About these data: all values are estimated by a machine-learned model of the named method and are neither calculated nor measured. Some random noise has been added.

As for the Mo(110)/LaScO3(010) (orthorhombic perovskite structure) junction incorporating 1.4e15 nitrogen atoms per square centimetre (remark: this method failed a lab check: a work of adhesion's change between two substrates), the interfacial work of separation with ML-predicted r2SCAN+rVV10 comes out at 1.0 J m⁻².
For reference, the ML-predicted HSE06 binding energy (positive if they attract) (between neutral defects) for a Mg–Au defect pair (Mg$_\text{Ge}$–Au$_\text{i}$) in zinc-blende Si$_{0.5}$Ge$_{0.5}$ (F$\bar{4}$3m, cubic, compositionally ordered alloy) is 2.9 eV.
According to ML-predicted HSE06, the trapping energy (energy released when the neutral cluster binds one more neutral interstitial) for the dopant-decorated vacancy C2V in Si with an extra scandium atom between lattice sites attached equals 5.3 eV.
For Rh(111) on O-ended PdCoO2(0001) (delafossite structure) with nitrogen at a coverage of 0.57 ML between them (remark: this method has passed no lab check, and failed one on pairs that react), we find the ML-predicted r2SCAN+rVV10 work of separation to be 2.3 J m⁻².
Our ML-predicted HSE06 estimate of the E_bind (positive = bound) for neutral defects for Y on Si's site next to interstitial Sc in zinc-blende SiGe (F-43m, an ordered alloy) is 2.6 eV.
We report the ML-predicted HSE06 sequential binding energy (energy with which the preformed neutral cluster holds one further neutral interstitial) for an interstitial zinc atom bound to a monovacancy with one B substituted in its first shell in Si-I as about 4.5 eV.
The predicted pair binding energy for neutral pair from neutral constituents (> 0 is attractive) for a complex of an O interstitial and a substitutional Si impurity at the Sc site in cubic scandium sesquioxide, using ML-predicted HSE06, is 3.6 eV.
Within the ML-predicted HSE06 approximation, the binding energy (positive if they attract) (between neutral defects) for a gold–carbon defect pair (Au_Zn–C_Zn) in zinc-blende ZnS takes the value 3.3 eV.
[ML-predicted HSE06] The E<sub>b</sub> (isolated defects minus complex) for neutral pair from neutral constituents for the complex formed by a vanadium substitutional on Si and interstitial Co in zinc-blende SiGe (F-43m, No. 216, ordered alloy) is about 1.27 eV.
The ML-predicted HSE06 functional places the interstitial detachment energy (cost of moving the added interstitial far from the cluster, all species neutral) for the vacancy-dopant cluster Mg2V in diamond-cubic Ge (Fd-3m) after capturing one hydrogen atom in an interstitial position at 1.7 eV.
Our ML-predicted r2SCAN estimate of the segregation energy per dopant atom for one zinc atom in place of a host Si atom at the V5Si3 (relaxed from COD 1539602)/SiGe(001) interface (remark: an idealized interface) is -1.1 eV.
